Learned estimates of DFT results for possibly hypothetical materials:

TaNi2Ru (I4/mmm); ML-r2SCAN; calculated density 13 g cm⁻³
BaSr8ZnSi4Se8 (P21/m); ML-r2SCAN; calculated density 4.2 g cm⁻³